Approximate values: calculated results with some random noise added.

The approximate r2SCAN+rVV10 with HSE06 band edges number for the Schottky barrier to the conduction band of rhodium (111) on a β-gallia-type gallium oxide (010) substrate is about 1.27 eV.
Result for palladium (001) on an yttrium tantalate (010) substrate, approximate r2SCAN+rVV10 with HSE06 band edges level, Schottky barrier to the conduction band: about 2.09 eV.
[approximate r2SCAN+rVV10 with HSE06 band edges] The Schottky barrier to the conduction band for I4/mmm NbPd3(001) on I-4 ZnAl2Se4(100) (remark: this method failed a lab check: a barrier's change between two metals on one substrate) is about 1.62 eV.
Q: What is the approximate r2SCAN+rVV10 with HSE06 band edges Schottky barrier to the conduction band for Pm-3m MgAg(110) on I-42m Cu2HgGeS4(001) (remark: this method failed a lab check: a barrier's change between two metals on one substrate)? A: -0.09 eV.
System: an AlB2-type ThNi2 (10-10) contact on tetragonal InGaP2 (100) [zincblende (110)] (remark: this method failed a lab check: a barrier's change between two metals on one substrate); functional: approximate r2SCAN+rVV10 with HSE06 band edges; Schottky barrier to the conduction band: about 0.83 eV.
Method: approximate r2SCAN+rVV10 with HSE06 band edges; property: Schottky barrier to the conduction band; structure: an orthorhombic trinickel boride (011) contact on rhombohedral germanium telluride (11-20) (remark: this method failed a lab check: a barrier's change between two metals on one substrate); value: 0.94 eV.
[approximate r2SCAN+rVV10 with HSE06 band edges] The Schottky barrier to the conduction band for an orthorhombic nickel germanide (001) contact on tetragonal Ca4As2O (101) (remark: this method failed a lab check: a barrier's change between two metals on one substrate) is 1.26 eV.
We report the approximate r2SCAN with HSE06 band edges Schottky barrier to the conduction band for PdCu/AlGaN2 (0001) (remark: this method failed its lab check) as about 2.03 eV.
For the Schottky barrier to the conduction band for MoRh3 on H-terminated diamond(001) (remark: this method failed its lab check), the approximate r2SCAN with HSE06 band edges value is about 4.50 eV.
Modelling Tl(0001) on SiO2(001) (α-cristobalite structure) with approximate r2SCAN+rVV10 with HSE06 band edges, one finds that the Schottky barrier to the conduction band is 2.68 eV.
The approximate r2SCAN+rVV10 with HSE06 band edges number for the Schottky barrier to the conduction band of a cubic thorium mononitride (100) contact on hafnium oxide (010) [Pbca] (remark: this method failed a lab check: a barrier's change between two metals on one substrate) is 1.26 eV.
Q: What is the approximate r2SCAN+rVV10 with HSE06 band edges Schottky barrier to the conduction band for aluminum (111) on a corundum-type alumina (0001) substrate? A: about 4.41 eV.
In approximate r2SCAN with HSE06 band edges, the Schottky barrier to the conduction band associated with Ir2Si/gallium nitride (10-10) (remark: this method failed its lab check) is about 0.7 eV.
In the case of MgLa/4H-SiC (0001) (remark: this method failed its lab check), the Schottky barrier to the conduction band from approximate r2SCAN with HSE06 band edges is 1.2 eV.
In the approximate r2SCAN with HSE06 band edges description of TaCr2/silicon (001) (remark: this method failed its lab check), the Schottky barrier to the conduction band is about 0.14 eV.
In the case of a cubic dititanium carbide (100) contact on brownmillerite barium indate (100) (remark: this method failed a lab check: a barrier's change between two metals on one substrate), the Schottky barrier to the conduction band from approximate r2SCAN+rVV10 with HSE06 band edges is about -0.51 eV.
In this work, the Schottky barrier to the conduction band for tungsten digermanide/aluminum nitride (000-1) (remark: this method failed its lab check) at the approximate r2SCAN with HSE06 band edges level is 2.84 eV.
